glassy Hf₀.₂₂As₀.₁₆Se₀.₆₂; ML-r²SCAN (remark: a learned potential made the glass); static dielectric constant: 15
glassy Si₀.₃₉Ti₀.₃₂Nb₀.₂₉O₂.₁₄₅; ML-r²SCAN (remark: a learned potential made the glass); static dielectric constant: 12
glassy barium aluminum silicon tantalum oxynitride (Si/(Ba+Al+Si+Ta) = 0.25, Al/(Ba+Al+Si+Ta) = 0.24, Ta/(Ba+Al+Si+Ta) = 0.22, N/(N+O) = 0.29); ML-r²SCAN (remark: a learned potential made the glass); static dielectric constant: 12
amorphous C65Si31H4 at 2.418 g/cm³; ML-r²SCAN (remark: a learned potential made the glass); static dielectric constant: 13
glassy Sn₀.₃₈Zr₀.₃₇Bi₀.₂₁Ga₀.₀₄O₁.₈₇₅; ML-r²SCAN (remark: a learned potential made the glass); static dielectric constant: 20
glassy Si₀.₅₂Lu₀.₃₅Bi₀.₁₃O₁.₇₆; ML-r²SCAN (remark: a learned potential made the glass); static dielectric constant: 9
amorphous N82Ta10La8 oxide; ML-r²SCAN (remark: a learned potential made the glass); static dielectric constant: 9
amorphous Cu54In26Zr20 oxide; ML-r²SCAN (remark: a learned potential made the glass); static dielectric constant: 17
glassy Si₀.₅₆Y₀.₂₂Al₀.₁₂B₀.₁O₁.₇₈; ML-r²SCAN (remark: a learned potential made the glass); static dielectric constant: 7.0
glassy Ta₀.₆₈Sn₀.₁₈La₀.₁₄O₂.₂₇; ML-r²SCAN (remark: a learned potential made the glass); static dielectric constant: 18
amorphous Nb60Ta40 oxide; ML-r²SCAN (remark: a learned potential made the glass); static dielectric constant: 22
glassy Ti₀.₈₉Zr₀.₁₁O₂; ML-r²SCAN (remark: a learned potential made the glass); static dielectric constant: 32
glassy aluminum silicon hafnium oxynitride (Si/(Al+Si+Hf) = 0.36, Hf/(Al+Si+Hf) = 0.11, N/(N+O) = 0.27); ML-r²SCAN (remark: a learned potential made the glass); static dielectric constant: 9
glassy La₀.₂₅Ga₀.₁₈As₀.₁₈S₀.₃₉; ML-r²SCAN (remark: a learned potential made the glass); static dielectric constant: 20
amorphous Si46Ti31Ge18Zn5 oxide; ML-r²SCAN (remark: a learned potential made the glass); static dielectric constant: 7.5
glassy Ga₀.₄₂Ge₀.₂₂Sb₀.₃₆; ML-r²SCAN (remark: a learned potential made the glass); static dielectric constant: 25
glassy Hf₀.₅₂Zr₀.₄Sr₀.₀₈O₁.₉₂; ML-r²SCAN (remark: a learned potential made the glass); static dielectric constant: 20
glassy Nb₀.₅₆Hf₀.₄₄O₂.₂₈; ML-r²SCAN (remark: a learned potential made the glass); static dielectric constant: 20
amorphous La62Mg17Zr12Pb9 oxide; ML-r²SCAN (remark: a learned potential made the glass); static dielectric constant: 25
glassy Si₀.₆₃P₀.₂₂Sc₀.₁₅O₂.₀₃₅; ML-r²SCAN (remark: a learned potential made the glass); static dielectric constant: 5.0
amorphous Hf50Si50 oxynitride with 30% N; ML-r²SCAN (remark: a learned potential made the glass); static dielectric constant: 12
amorphous Zn55Al36In9 oxide; ML-r²SCAN (remark: a learned potential made the glass); static dielectric constant: 11
amorphous Y49Si31Zr20 oxide; ML-r²SCAN (remark: a learned potential made the glass); static dielectric constant: 15
glassy Zn₀.₅₇Se₀.₄₃; ML-r²SCAN (remark: a learned potential made the glass); static dielectric constant: 13